Predictions of a model fitted to DFT.

AlAsSb (Sb fraction 0.375)/InGaAs (In fraction 0.375) interface, pseudomorphic on InP(001) | ML-HSE06 with spin–orbit coupling (remark: this method failed a lab check) | valence band step from the second layer to the first layer: -0.1 eV
nickel diarsenide/4H-SiC(0001) Schottky junction | ML-r²SCAN with HSE06 band edges (remark: this method failed a lab check) | Schottky barrier to the conduction band: 1.2 eV
amorphous Al$_{0.68}$Ti$_{0.19}$Zr$_{0.1}$Ta$_{0.03}$O$_{1.68}$ | ML-r²SCAN+rVV10 (remark: a learned potential made the glass) | modulus of elasticity in tension: 150 GPa
amorphous Te$_{0.88}$Si$_{0.12}$ | ML-r²SCAN+D3 (remark: a learned potential made the glass) | formation energy: 0.1 eV/atom